Estimates, from a fitted model

Columns: ML-estimated hardness [HV]; ML-estimated Debye temperature [K]; ML-estimated melting point [K]
TiNbLaCrW is 470 243 1513
Zr<sub>0.94</sub>V<sub>0.06</sub>C is 2700 688 3446
Ba0.1Ca0.9Sn3 is 130 203 941
Dy₂FeTeS₃ is 270 246 1719
Cr(MnSn)2 is 360 304 1153